Surrogate-model predictions for materials that may not exist:

[ML-r2SCAN+rVV10] MoCr2LiAs6 (No. 164), Cr/Mo site exchange, charge: 0: antisite pair formation energy (nearby sites) = 0.5 eV
[ML-r2SCAN+rVV10] ScLa3As2 (No. 72), Sc/La site exchange, charge: 0: antisite pair formation energy (nearby sites) = 0.5 eV
[ML-r2SCAN meta-GGA] Hg3CuO4 (No. 121), Cu/Hg site exchange, charge: 0: antisite pair formation energy (nearby sites) = 0.4 eV
[ML-r2SCAN meta-GGA] RhNb2 (Cmce), Rh and Nb on each other's sites, charge: 0: antisite pair formation energy (nearby sites) = 1.1 eV
[ML-r2SCAN+U] MnPdO2 (R-3m), Mn and Pd on each other's sites, charge: 0: antisite pair formation energy (nearby sites) = 2.0 eV
[ML-r2SCAN+rVV10] Bi4In3Ti5K3 (No. 111), Bi/Ti site exchange, charge: 0: antisite pair formation energy (nearby sites) = 2.2 eV
[ML-r2SCAN meta-GGA] K6O2BrCl (No. 43), Cl/Br site exchange, charge: 0: antisite pair formation energy (nearby sites) = -0.1 eV
[ML-r2SCAN meta-GGA] Sn8In6S19 (No. 1), Sn/S site exchange, charge: 0: antisite pair formation energy (nearby sites) = 2.0 eV
[ML-r2SCAN meta-GGA] HfZrIn2 (P4/mmm), In and Hf on each other's sites, charge: 0: antisite pair formation energy (nearby sites) = 1.4 eV
[ML-r2SCAN meta-GGA] Co3Ge2Si (No. 1), Co/Ge site exchange, charge: 0: antisite pair formation energy (nearby sites) = 2.6 eV
[ML-r2SCAN meta-GGA] Lu4O2NH5 (No. 111), N/O site exchange, charge: 0: antisite pair formation energy (nearby sites) = -0.1 eV
[ML-r2SCAN meta-GGA] VYSr2O6 (No. 14), V/Y site exchange, charge: 0: antisite pair formation energy (nearby sites) = 1.6 eV